Estimated by a model fitted to DFT

1. Pm-3m AuZn (100)/F-43m BP (110) interface: ML-r²SCAN+rVV10 (remark: this method failed a lab check: work of separation) work of separation 2.08 J/m²
2. P63/mmc Ti (10-10)/P-62m Pt2Ge (10-11) interface: ML-r²SCAN+rVV10 work of separation 5 J/m²
3. Fm-3m Ir (100)/R-3m RbHoS2 (10-14) interface: ML-r²SCAN+rVV10 (remark: this method failed a lab check: work of separation) work of separation 1.73 J/m²
4. P6/mmm YCu5 (10-10)/P63/mmc Hf2S (0001) interface: ML-r²SCAN+rVV10 work of separation 3.62 J/m²
5. Pnnm Pd2B (101)/Fd-3m Mg2GeO4 (111) interface: ML-r²SCAN+rVV10 (remark: this method failed a lab check: work of separation) work of separation 2.14 J/m²
6. P6222 TaGe2 (10-10)/Pm-3m ScPd3 (111) interface: ML-r²SCAN+rVV10 work of separation 3.11 J/m²
7. I4/mmm WSi2 (001)/R3m Ga3PO7 (11-20) interface: ML-r²SCAN+rVV10 (remark: this method failed a lab check: work of separation) work of separation 2.5 J/m²
8. Pm-3m Cu3Au (111)/P6/mmm ThIr5 (11-21) interface: ML-r²SCAN+rVV10 work of separation 3.68 J/m²
9. P63/mmc Mg (0001)/Pm-3m PrMg (110) interface: ML-r²SCAN+rVV10 work of separation 1.48 J/m²
10. I41/amd Sn (100)/Fddd Sc2Te3 (001) interface: ML-r²SCAN+rVV10 (remark: this method failed a lab check: work of separation) work of separation 0.54 J/m²
11. CoAl (110) coating on scheelite-type HfGeO4 (001): ML-r²SCAN+rVV10 (remark: this method failed a lab check: a work of adhesion's change between two substrates) work of separation 1.56 J/m²
12. I-4 Ni3P (110)/Fd-3m C (111) interface: ML-r²SCAN+rVV10 (remark: this method failed a lab check: work of separation) work of separation 4.59 J/m²
13. P4/nmm SnO (001)/C2/c SrAl4O7 (110) interface: ML-r²SCAN+rVV10 work of separation 0.56 J/m²
14. Fddd TiSi2 (001)/Fm-3m Co (100) interface: ML-r²SCAN+rVV10 work of separation 4.88 J/m²
15. P63/mmc V2GaC (0001)/Pm-3m HoTl (111) interface: ML-r²SCAN+rVV10 work of separation 2.96 J/m²
16. P63/m Ti3Se4(10-10) on 4H SiC(11-20): ML-r²SCAN+rVV10 (remark: this method failed a lab check: work of separation) work of separation 1.5 J/m²
17. Cmcm ScGe2(021) on R-3m KDyS2(10-14): ML-r²SCAN+rVV10 (remark: this method failed a lab check: work of separation) work of separation 0.78 J/m²
18. Cmc21 Ag5SbS4 (010)/R-3m Sr2NBr (10-14) interface: ML-r²SCAN+rVV10 work of separation 0.53 J/m²
19. Pb(001) on TiSi(110) (FeB structure): ML-r²SCAN+rVV10 (remark: this method has passed no lab check, and failed one on pairs that react) work of separation 1.18 J/m²
20. Fm-3m Ni (100)/Pm-3m Pd3Sn (100) interface: ML-r²SCAN+rVV10 work of separation 3.88 J/m²
21. Ti (0001) coating on Ca-terminated orthorhombic perovskite-type CaZrO3 (010): ML-r²SCAN+rVV10 (remark: this method failed a lab check: a work of adhesion's change between two substrates) work of separation 1.81 J/m²
22. Immm Nb3B4 (001)/I4/mmm TaNi2 (110) interface: ML-r²SCAN+rVV10 work of separation 4.5 J/m²
23. Pnma Nb2C (100)/Pm-3m TiRe (111) interface: ML-r²SCAN+rVV10 work of separation 5.13 J/m²
24. Fm-3m LaSb (100)/Pm-3m LaPd3 (100) interface: ML-r²SCAN+rVV10 work of separation 2.3 J/m²
25. P63/mmc Tb (10-10)/P6/mmm YGa2 (10-11) interface: ML-r²SCAN+rVV10 work of separation 2.43 J/m²
26. Pm-3m RuAl(100) on Fm-3m Co2MnSi(111): ML-r²SCAN+rVV10 work of separation 5.34 J/m²
27. Fm-3m LaMg3(100) on Pm-3m ThRh3(110): ML-r²SCAN+rVV10 work of separation 3.77 J/m²
28. P42/nmc HfO2(100) on P-3m1 BaMg2P2(10-11): ML-r²SCAN+rVV10 work of separation 0.96 J/m²
29. Im-3m Nb (110)/Pmn21 WTe2 (001) interface: ML-r²SCAN+rVV10 work of separation 1.65 J/m²
30. R-3m CuAlO2 (01-12)/Ibam SiSe2 (010) interface: ML-r²SCAN+rVV10 work of separation 0.41 J/m²
31. P6/mmm ZrB2(0001) on Imm2 Cu2GeTe3(101): ML-r²SCAN+rVV10 work of separation 2.86 J/m²
32. Pm-3m CuAu3 (110)/I4/mcm Mo5Si3 (110) interface: ML-r²SCAN+rVV10 work of separation 3.22 J/m²